Machine-learning estimates, not calculations

* 4H-SiC, Ge_Si–S_Si center: ML-estimated HSE06 hybrid DFT E_bind (energy cost of separating the pair) for (Ge_Si–S_Si)× from Ge_Si× + S_Si× 0.04 eV